crystal; space group; system; theory; remark; result
CaLiBO3; No. 14; -; ML-PBE0; -; optical permittivity ε_opt 2.7
AlN; No. 186; Mn incorporated on the Al sublattice (Mn_Al); ML-HSE06; further charges may be stable; (−/0) acceptor level above the valence band 2.3 eV
Au4NaK2 (0001); No. 166; -; ML-RPBE; -; ΔE_H (RPBE) 0.1 eV
Zn3Au6Sr2 (01-12); No. 167; -; ML-r²SCAN; -; work function φ 3.6 eV
amorphous Si0.7Al0.3O1.85 on monolayer WSe2; -; -; ML-r2SCAN with hybrid band edges; "a learned potential made the glass; this method failed a lab check"; ΔE_c (barrier for electrons) 2.0 eV
Zn3Mn (111); No. 221; -; ML-RPBE; -; RPBE E_ad(OH) 0.0 eV
Ni8Be; I4/mmm; -; ML-r²SCAN; -; bulk elastic modulus 217 GPa
Ta7LuO19; No. 188; neutral Ta vacancy (V_Ta), Ta-rich; ML-r²SCAN; -; ΔE_f 15.4 eV